According to ML-r2SCAN+rVV10, CaMgAg<sub>6</sub>Bi<sub>2</sub> in I-4m2 has a shear modulus of 19.3 GPa.